Crystal  Method  Interface dipole [eV]
benitoite-type BaTiSi3O9(0001)/tetragonal BaO2(001) interface  ML-r2SCAN+rVV10  0.89
Fm-3m CaSe(100) on P3121 AlAsO4(10-12), fit 4  ML-r2SCAN+rVV10  -2.24
cubic Ir(111)/cubic BeSe(110) interface  ML-r2SCAN+rVV10  0.95
P6/mmm VB2(10-11) on P63/mmc GaS(0001)  ML-r2SCAN+rVV10  0.44
P-421c Pd4Se(110) on Fdd2 PtF4(110)  ML-r2SCAN+rVV10  -3.59
cubic GeTe(100)/orthorhombic Bi2SiO5(100) interface  ML-r2SCAN+rVV10  0.01
orthorhombic AlGaN2(010) [wurtzite (10-10)]/orthorhombic GeAsSe(001) interface  ML-r2SCAN+rVV10  0.57
cubic InSb(110)/trigonal Te(10-10) interface  ML-r2SCAN+rVV10  -0.12